Estimates from a network trained on simulations for materials that may not exist:

Crystal & Symmetry & System & Method & Remark & Result \\
\hline
orthorhombic NaBaPO4 (101) & Pnma, no. 62 & from the bulk band edges & ML-DFT-HSE06 & - & ionization potential 6.19 eV \\
orthorhombic BaCaSn & Pnma, no. 62 & - & ML-DFT-r2SCAN & - & mean lattice thermal conductivity with one isotope of each element at 300 K by the Boltzmann equation in r2SCAN 1.69 W/(m K) \\
non-crystalline Sn27Sb4Te69 & - & - & ML-DFT-HSE06 & a learned potential made the glass & estimated gap without tail states 1.11 eV \\
non-crystalline Ge46As7Se47 & - & - & ML-r²SCAN with HSE06's shift & a learned potential made the glass; this method failed a lab check & estimated Tauc gap 0.88 eV \\